Mg3 Ni2 Zr1 (space group No. 191) | ML-r2SCAN | energy of formation -0.12 eV/atom
O3 Rh1 Tm1 (space group No. 62), (001) face, from the bulk band edges | ML-HSE06 (remark: 4f levels left out) | ionization energy 5.72 eV
B4 Lu2 O9 (space group No. 2) | ML-HSE06 (remark: without LO-TO splitting) | top optical phonon 1350 cm-1
LuVO4 (space group I41/amd), N on O's site | ML-HSE06 (remark: further charges may be stable) | transition level above valence band (0/-1) 2.25 eV
a-Sn–Ge–Te–Se (7 at.% Sn, 34 at.% Ge, 35 at.% Te and 24 at.% Se) | ML-r2SCAN+rVV10 (remark: a learned potential made the glass) | density 5.22 g/cm³
β-Ti, dilute Sn dopant | ML-r2SCAN | heat of solution from its element -1.28 eV
Ca2 Ga2 O2 Se3 (space group No. 21), at a temperature of 300 K | ML-r2SCAN+rVV10 | isotopically pure lattice thermal conductivity 2.48 W/(m K)
Fe6 Sc12 Sn1 (space group No. 204), paired Fe-on-Sc and Sc-on-Fe antisites, charge: 0 | ML-r2SCAN | energy to exchange two nearby atoms 2.12 eV
KY2NiO4 (space group C2/m) | ML-r2SCAN+U | bulk modulus 93 GPa
O1 S3 Si2 (space group No. 162) | ML-r2SCAN | static permittivity 4.99
As1 Ba1 Cu4 (space group No. 26) | ML-r2SCAN | plasma frequency 3.06 eV
Ag(Pb) alloy at 750 K | ML-r2SCAN | free energy of segregation to grain boundaries -0.28 eV
C$_{6}$H$_{12}$MnN$_{8}$O$_{4}$ (space group No. 2) | ML-r2SCAN+rVV10 | hole mass 11.7 m_e
TiSe$_{2}$–ML Bi$_{2}$Te$_{3}$ interface | ML-r2SCAN+rVV10 with HSE06 band edges (remark: this method failed a lab check) | electron barrier 0.26 eV
TiZn$_{2}$/InGaP$_{2}$(001) interface | ML-r2SCAN | interface energy 0.11 J/m²
V4Ge3TeO16 (space group I41/amd), (100) surface | ML-r2SCAN | ionization energy 6.28 eV